Rough figures, taken from calculations and perturbed at random

Formula  Space group  Case  Method  Remark  Binding energy, neutral complex from neutral partners [eV]
monoclinic HfO2  P21/c  Ca_Hf-Y_Hf pair  approximate HSE06  the host may rearrange around Ca_Hf–Y_Hf(0); the host may rearrange around Ca_Hf(0)  1.07